| Formula | Symmetry | Theory | Formation energy [eV/atom] |
|---|---|---|---|
| Na3Nb3MoTe8 | P63/mmc | ML-r2SCAN+rVV10 | -0.66 |
| CaYNi4Si4 | Cmmm | ML-r2SCAN | -0.73 |